Estimates, from a fitted model

# ML-estimated optical refractive index; ML-estimated band gap [electron volts]; ML-estimated average atomic volume [Å^3]; ML-estimated modulus of elasticity [GPa]
Gd4TiS4O4 | 2.6 1.1 17.76 120
PrEr3S6 | 2.6 2.3 22.8 91
CsAg(GeN)2 | 2.5 1.8 21.8 66
YInSe3 | 2.7 1.8 27.9 44.2
Eu0.83Ba0.17O | 2.0 1.2 17.62 127
Zr0.7Y0.3O1.893 | 2.1 5.0 12.26 222
RbFe(SO4)2 | 1.7 2.6 14.19 62
Tl3BiTe3 | 4.6 0.44 33.7 22.9
Ho2HgTe4 | 3.2 0.77 32.8 45.2
ZnIn2Ge3Te3S4 | 3.3 1.3 26.2 42.1
Eu2Pt2O7 | 2.7 1.6 12.34 201
La5AuSe6O21 | 1.9 3.4 15.78 67
B2Ca2CdO6 | 1.7 5.0 11.77 108
Rb3MnNbCO7 (space group P21/m) | 1.8 3.0 16.16 58
Ca6Mn3SbAsO16 | 2.1 2.0 11.83 157
Eu3Cr2(SiO4)3 | 2.0 2.3 11.73 197
BeSiP2 | 3.0 2.0 16.54 175
H0.94O0.06Br3.1 | 2.2 2.2 27.3 9.5
Nd2ZnO4 | 2.1 4.1 14.39 151
YbBe3Ge3As7 | 3.7 0.73 20.1 104
Rb2Cu2(SO4)3 | 1.6 2.9 14.02 50
PbZr0.17Ti0.83O3 | 2.5 3.7 13.09 109
Ni1.97Zn0.03GeO4 | 2.0 3.7 9.94 213
NaNiPO4 | 1.7 4.6 11.08 123
Na2GeSb2 | 3.5 0.76 29.5 25.0
Nb2ClF17 | 1.4 5.3 14.85 16.8
Ce0.89La0.11O1.9 | 2.4 3.2 13.68 208
KGaSiO4 | 1.6 6.3 14.71 76
Na2SrSiO4 | 1.6 5.5 13.38 95
KInSi3O8 | 1.6 5.6 14.04 92
CsMgBr3 | 1.7 6.5 33.1 17.9
Na2MoS4 | 2.2 2.2 24.0 23.8